Neural-network predictions:

ML-DFT (r2SCAN) gives Cs3ScBi4C15 (space group P4/mmm) a direction-averaged coefficient of linear thermal expansion (CLTE) at 300 K of 13.4 ×10⁻⁶ K⁻¹. ML-r²SCAN, quasi-harmonic to first order predicts that V₃Au (space group No. 223) has a mean linear thermal expansion coefficient at 300 K from r2SCAN of 9.3 ×10⁻⁶ K⁻¹. ML-DFT (r2SCAN) gives Cr₂FeCoSi₆Rh₂ (space group No. 187) a direction-averaged coefficient of linear thermal expansion (CLTE) at 300 K of 9.3 ×10⁻⁶ K⁻¹. ML-r²SCAN, quasi-harmonic to first order gives Ga₃FeBi₄O₁₂ (space group No. 8) a mean linear thermal expansion coefficient at 300 K from r2SCAN of 8.1 ×10⁻⁶ K⁻¹. ML-DFT (r2SCAN) predicts that SrMgCdP₂ (space group No. 8) has a direction-averaged coefficient of linear thermal expansion (CLTE) at 300 K of 12.9 ×10⁻⁶ K⁻¹. ML-DFT (r2SCAN) predicts that Mg3TaTiAl7O18 (space group P321) has a direction-averaged coefficient of linear thermal expansion (CLTE) at 300 K of 5.3 ×10⁻⁶ K⁻¹. ML-DFT (r2SCAN) predicts that Zr₃V₂Ga₄ (space group No. 62) has a direction-averaged coefficient of linear thermal expansion (CLTE) at 300 K of 9.5 ×10⁻⁶ K⁻¹. ML-r²SCAN, quasi-harmonic to first order gives Sc4Zn2Sb3 (space group P3m1) a mean linear thermal expansion coefficient at 300 K from r2SCAN of 13.6 ×10⁻⁶ K⁻¹.